## Cr3RhIr4 (space group I4/mmm)
ML-r2SCAN results
C11: 411 GPa

## rhombohedral MgMn2Sb2 (space group R-3m)
ML-r2SCAN+rVV10 results
C11: 92 GPa

## orthorhombic Fe5AuSb (space group Pmn21)
ML-r2SCAN results
C11: 190 GPa

## tetragonal Ba4FeAg3 (space group I4mm)
ML-r2SCAN results
C11: 37 GPa